Values estimated by a neural network for possibly hypothetical materials (not calculations)

Crystal, Symmetry, Case, Theory, Remark, Result
AgCd2InS4, No. 121, Fe incorporated on the In sublattice (Fe_In), ML-HSE06, further charges may be stable, (−/0) level relative to the valence band maximum 1.2 eV
Ru5Si3, No. 193, -, ML-r2SCAN, -, ħω_p 3.0 eV
film of crystalline PtRe on a-Al2O3, -, -, ML-r2SCAN, a learned potential made the glass, ideal work of separation with unrelaxed surfaces 1.8 J/m^2
Sr6La2Cu4Pd3Pt, P63/mmc, -, ML-r²SCAN+rVV10, -, ħω_p 2.3 eV
Mg2Sb3As3Se4S7, No. 4, "Sb diffusion via vacancies, ion charge: 2, path: the easiest", ML-r²SCAN+rVV10 on a learned potential's paths, -, migration energy ΔEm 1.0 eV
CeRu2Ge2, No. 139, -, ML-r2SCAN, -, bulk modulus B0 129 GPa
SrGaScSe4, P4/nbm, (100) surface, an ML model of the study of adsorption in HSE06 (starting from r²SCAN's structures), -, CO adsorption energy (HSE06) -0.4 eV
2L-Ac2Te2S, -, -, ML-r²SCAN+rVV10, this method failed a lab check, work of separation 0.29 J/m^2
yttrium phosphide, No. 216, (110) slab, ML-r²SCAN+rVV10, -, E_vac − E_VBM 4.7 eV
Sc7O3N5, No. 187, -, ML-r2SCAN, -, predicted band gap 0.8 eV
WB2 on diamond(001), -, -, ML-r2SCAN, -, interface energy 4.3 J/m^2
CuAsF6, C2/m, -, ML-HSE06, without LO-TO splitting, ω_max(Γ) 657 1/cm
Cd(0001) coating on CdF2(111) (fluorite structure), -, -, ML-r²SCAN+rVV10 with HSE06 band edges, -, electron injection barrier 0.2 eV
junction between β-Al0.75Ga1.25O3 and β-Al0.75In0.25GaO3 on a (−201) β-Al1.5Ga0.5O3 substrate, -, -, an ML model of a dielectric-dependent hybrid+SOC, this method failed a lab check, conduction-band edge of β-Al0.75In0.25GaO3 above that of β-Al0.75Ga1.25O3 -0.2 eV
amorphous As37Si8Te55, -, -, ML-r²SCAN+rVV10, a learned potential made the glass, elastic modulus (E) 19 GPa
RuVF6, No. 148, -, ML-r²SCAN+U, -, mh* 6 m_0